ML-HSE06 predicts that HgTe<sub>3</sub>Zn<sub>2</sub> [Imm2] has a predicted band gap of 1.41 eV.
ML-HSE06 predicts that LaTc3Sc4O12 [Im-3] has a predicted band gap of 2.71 eV.